Machine-learning estimates, not calculations

* 4H-silicon carbide, pair made of titanium incorporated on the silicon sublattice and a chlorine interstitial defect: ML-predicted HSE E$_{b}$ (Fermi level at the valence band maximum, energy released on pairing) 0.92 eV
* magnesium oxide (MgO), pair made of gallium incorporated on the magnesium sublattice and germanium incorporated on the magnesium sublattice: ML-estimated HSE E$_{b}$ (Ga$_\text{Mg}^{-1}$ + Ge$_\text{Mg}^{0}$ -> (Ga$_\text{Mg}$–Ge$_\text{Mg}$)$^{-1}$, energy released on pairing) 0.64 eV
* wurtzite AlN in P63mc, Mg on Al's site next to Mn on Al's site: ML-predicted HSE E$_{b}$ (Fermi level in the middle of the gap, energy released on pairing) -0.34 eV
* monoclinic zirconia, pair made of calcium incorporated on the zirconium sublattice and indium incorporated on the zirconium sublattice: surrogate HSE E$_{b}$ (neutral pair from neutral constituents, energy released on pairing) 0.82 eV
* α-quartz silica in P3$_{2}$21, pair made of silver incorporated on the silicon sublattice and hafnium incorporated on the silicon sublattice: ML-predicted HSE E$_{b}$ (Ag$_\text{Si}^{-2}$ + Hf$_\text{Si}^{0}$ -> (Ag$_\text{Si}$–Hf$_\text{Si}$)$^{-2}$, energy released on pairing) 0.42 eV
* monoclinic gallium oxide, pair made of a sodium interstitial defect and the oxygen self-interstitial: ML-predicted HSE E$_{b}$ (neutral pair from neutral constituents, energy released on pairing) 1.51 eV
* gallium arsenide (GaAs), pair made of iodine incorporated on the arsenic sublattice and zinc incorporated on the gallium sublattice: ML-estimated HSE E$_{b}$ (Fermi level at the valence band maximum, energy released on pairing) 0.87 eV
* theta-Al2O3 in C2/m, Mg on Al's site next to interstitial F: estimated HSE E$_{b}$ (Mg$_\text{Al}^{-1}$ + F$_\text{i}^{+1}$ -> (Mg$_\text{Al}$–F$_\text{i}$)$^{0}$, energy released on pairing) 1.15 eV
* monoclinic HfO2 in P21/c, La on Hf's site next to interstitial F: ML-HSE E$_{b}$ (La$_\text{Hf}^{0}$ + F$_\text{i}^{+1}$ -> (La$_\text{Hf}$–F$_\text{i}$)$^{+1}$, energy released on pairing) 1.68 eV
* hexagonal boron nitride, pair made of chlorine incorporated on the nitrogen sublattice and zirconium incorporated on the boron sublattice: ML-HSE E$_{b}$ (Fermi level at the conduction band minimum, energy released on pairing) 1.92 eV
* tetragonal strontium titanate in I4/mcm, pair made of iron incorporated on the strontium sublattice and a potassium interstitial defect: ML-predicted HSE E$_{b}$ (Fe$_\text{Sr}^{+1}$ + K$_\text{i}^{+1}$ + h⁺ -> (Fe$_\text{Sr}$–K$_\text{i}$)$^{+3}$, energy released on pairing) 0.31 eV
* silicon (Si), pair made of bismuth at a substitutional site and a beryllium interstitial defect: ML-HSE E$_{b}$ (neutral pair from neutral constituents, energy released on pairing) 0.46 eV